Machine-learning estimates, not calculations

estimated r2SCAN+rVV10 gives the LaVO4(010)/MgCN2(01-12) interface an interface separation energy of 0.6 J/m^2.
estimated r2SCAN+rVV10 predicts that the Nb3Sn(110)/TaS2(0001) interface has an interface separation energy of 2.7 J/m^2.
estimated r2SCAN+rVV10 gives the W(110)/TiSi2(001) (C54 type) interface (remark: this method has passed no lab check, and failed one on pairs that react) a work of interfacial separation per unit area of 4.7 J/m^2.
estimated r2SCAN+rVV10 gives the AlB2(0001)/Na2Te(111) interface (remark: this method failed a lab check: work of separation) an interface separation energy of 0.4 J/m^2.
estimated r2SCAN+rVV10 gives P2/c YTaO4(001) on Pnnm OsP2(101) an interface separation energy of 1 J/m^2.
estimated r2SCAN+rVV10 gives the Ti3Se4(10-10)/Pb(100) interface an interface separation energy of 0.8 J/m^2.
estimated r2SCAN+rVV10 gives the LaGaO3(001)/Bi2SiO5(110) interface an interface separation energy of 1.4 J/m^2.
estimated r2SCAN+rVV10 gives the TaB2(10-12)/KDyS2(10-11) interface (remark: this method failed a lab check: work of separation) an interface separation energy of 1.4 J/m^2.
estimated r2SCAN+rVV10 gives the Pd2Ge(11-21)/NiSi(111) interface an interface separation energy of 3 J/m^2.
estimated r2SCAN+rVV10 predicts that the TbAs(100)/TbHg(100) interface has an interface separation energy of 2 J/m^2.
estimated r2SCAN+rVV10 predicts that the RuSb2(010)/CdF2(111) interface has an interface separation energy of 0.6 J/m^2.
estimated r2SCAN+rVV10 gives Pm-3m BaSnO3(100) on F-43m HfPdSn(100) an interface separation energy of 2.2 J/m^2.
estimated r2SCAN+rVV10 gives the Nb3Sn(111)/PdCoO2(0001) interface an interface separation energy of 5 J/m^2.
estimated r2SCAN+rVV10 predicts that Fm-3m ZrC(100) on Ibam Ba2ZnAs2(010) (remark: this method failed a lab check: work of separation) has an interface separation energy of 0.7 J/m^2.
estimated r2SCAN+rVV10 predicts that the CoAl(110)/TaIrTe4(001) interface has an interface separation energy of 1 J/m^2.
estimated r2SCAN+rVV10 gives the TaNi2(001)/BaMg2Bi2(0001) interface (remark: this method failed a lab check: work of separation) an interface separation energy of 2 J/m^2.
estimated r2SCAN+rVV10 gives the Au(001)/ruthenium diboride-structured OsB2(110) interface (remark: this method has passed no lab check, and failed one on pairs that react) a work of interfacial separation per unit area of 2.8 J/m^2.
estimated r2SCAN+rVV10 predicts that Pm-3m Ti3AlN(110) on Im-3m Na(110) has an interface separation energy of 1.1 J/m^2.
estimated r2SCAN+rVV10 predicts that the MgPd(100)/MgSb2O6(100) interface (remark: this method failed a lab check: work of separation) has an interface separation energy of 2.6 J/m^2.
estimated r2SCAN+rVV10 predicts that the Li(110)/orthorhombic perovskite-structured LaScO3(001) interface (remark: this method failed a lab check: a work of adhesion's change between two substrates) has a work of interfacial separation per unit area of 1.1 J/m^2.
estimated r2SCAN+rVV10 gives the TiAl(001)/Cu3TaSe4(100) interface (remark: this method failed a lab check: work of separation) an interface separation energy of 2.7 J/m^2.
estimated r2SCAN+rVV10 predicts that the NbRh3(111)/ZrB2(0001) interface has an interface separation energy of 5.9 J/m^2.
estimated r2SCAN+rVV10 gives Pm-3m TbMg(110) on F-43m GaP(100) (remark: this method failed a lab check: work of separation) an interface separation energy of 2.4 J/m^2.
estimated r2SCAN+rVV10 gives the Nb5Si3(110)/FeNi3(111) interface an interface separation energy of 4 J/m^2.